# ML estimates for materials that may not exist (not first-principles results)

ML-DFT-r2SCAN run on Sn₃Ga₂Zn (Pn3̄m) finished: σ_abs/V for a small spherical nanoparticle in water at λ = 700–1350 nm = 1.29 μm²/μm³
ML-DFT-r2SCAN run on La₃Si₄ (Immm) finished: σ_abs/V for a small spherical nanoparticle in water at λ = 700–1350 nm = 6.18 μm²/μm³
ML-DFT-r2SCAN run on SnDyCa (P6₃/mmc) finished: σ_abs/V for a small spherical nanoparticle in water at λ = 700–1350 nm = 6.33 μm²/μm³
ML-DFT-r2SCAN run on SrZrSc (Cmcm) finished: σ_abs/V for a small spherical nanoparticle in water at λ = 700–1350 nm = 5.95 μm²/μm³
ML-DFT-r2SCAN run on Zn₄TiHf (F4̄3m) finished: σ_abs/V for a small spherical nanoparticle in water at λ = 700–1350 nm = 4.85 μm²/μm³
ML-DFT-r2SCAN run on Ta3Al3Si6Pd2 (P4/mbm) finished: σ_abs/V for a small spherical nanoparticle in water at λ = 700–1350 nm = 3.81 μm²/μm³
ML-DFT-r2SCAN run on Ru₆WY₅ (Immm) finished: σ_abs/V for a small spherical nanoparticle in water at λ = 700–1350 nm = 5.68 μm²/μm³
ML-DFT-r2SCAN run on Rh₃PdMn₂La₆O₁₈ (Pmm2) finished: σ_abs/V for a small spherical nanoparticle in water at λ = 700–1350 nm = 4.14 μm²/μm³
ML-DFT-r2SCAN run on GaZn₇Sr₂ (P4̄m2) finished: σ_abs/V for a small spherical nanoparticle in water at λ = 700–1350 nm = 4.18 μm²/μm³
ML-DFT-r2SCAN run on LaRu3N2 (P3m1) finished: σ_abs/V for a small spherical nanoparticle in water at λ = 700–1350 nm = 3.91 μm²/μm³
ML-DFT-r2SCAN run on Y4AlAsIr16 (P4/nmm) finished: σ_abs/V for a small spherical nanoparticle in water at λ = 700–1350 nm = 3.50 μm²/μm³
ML-DFT-r2SCAN run on GaZn₄Ag₂ (C2/m) finished: σ_abs/V for a small spherical nanoparticle in water at λ = 700–1350 nm = 2.87 μm²/μm³
ML-DFT-r2SCAN run on Ag4Sn3 (I4/mmm) finished: σ_abs/V for a small spherical nanoparticle in water at λ = 700–1350 nm = 2.58 μm²/μm³
ML-r²SCAN+rVV10 run on Ta₄Sr₂Sb₃N₂ (I4/mmm) finished: σ_abs/V for a small spherical nanoparticle in water at λ = 700–1350 nm = 5.92 μm²/μm³
ML-r²SCAN+rVV10 run on Bi₃AuIr₄Ba₂ (P4̄m2) finished: σ_abs/V for a small spherical nanoparticle in water at λ = 700–1350 nm = 5.89 μm²/μm³
ML-DFT-r2SCAN run on Y2SiBi2 (Cmmm) finished: σ_abs/V for a small spherical nanoparticle in water at λ = 700–1350 nm = 5.37 μm²/μm³
ML-DFT-r2SCAN run on In₂CuS₄ (Fd3̄m) finished: σ_abs/V for a small spherical nanoparticle in water at λ = 700–1350 nm = 18.8 μm²/μm³
ML-DFT-r2SCAN run on Rh₃Zr₂Ga (P4/mmm) finished: σ_abs/V for a small spherical nanoparticle in water at λ = 700–1350 nm = 6.36 μm²/μm³
ML-DFT-r2SCAN run on Al₃AuLa₄ (P4/mmm) finished: σ_abs/V for a small spherical nanoparticle in water at λ = 700–1350 nm = 4.05 μm²/μm³
ML-DFT-r2SCAN run on Bi₃As₂Rh₂ (P3m1) finished: σ_abs/V for a small spherical nanoparticle in water at λ = 700–1350 nm = 4.35 μm²/μm³
ML-DFT-r2SCAN run on SiNbPt₆ (P4/mmm) finished: σ_abs/V for a small spherical nanoparticle in water at λ = 700–1350 nm = 3.12 μm²/μm³
ML-DFT-r2SCAN run on Rh₆ZrSr₂ (P6/mmm) finished: σ_abs/V for a small spherical nanoparticle in water at λ = 700–1350 nm = 4.37 μm²/μm³
ML-DFT-r2SCAN run on PdZrSrP₂ (I4̄m2) finished: σ_abs/V for a small spherical nanoparticle in water at λ = 700–1350 nm = 4.28 μm²/μm³
ML-DFT-r2SCAN run on Y₄Fe₉Si₁₁Ni₆ (C2) finished: σ_abs/V for a small spherical nanoparticle in water at λ = 700–1350 nm = 5.32 μm²/μm³